# Surrogate-model predictions for possibly hypothetical materials

- KGeSb in Pnma, No. 62: ML-DFT-r2SCAN ionic part of the relative permittivity 2.77